Machine-learning estimates, not calculations

According to estimated r2SCAN, Ni migration by the interstitial mechanism in ZnO [P63mc] (wurtzite, charge +1) has a kinetic barrier to long-range diffusion of 0.46 eV.
According to surrogate HSE06, one Co atom in an interstitial position as a nearest neighbour of the Si_C substitutional defect in 4H-SiC has a charge-conserving binding energy for Si_C(0) + Co_i(0) → Si_C–Co_i(0) of 0.45 eV.
At the ML-estimated HSE06 level, the As_F-Ni_i pair in fluorite CaF2 (remark: shallow levels aren't counted) shows a depth of the +6/+5 level below the CBM of 7.94 eV.
According to ML-r2SCAN, diffusing Si interstitials with charge +2 in rutile SnO2 has a migration barrier of 0.96 eV.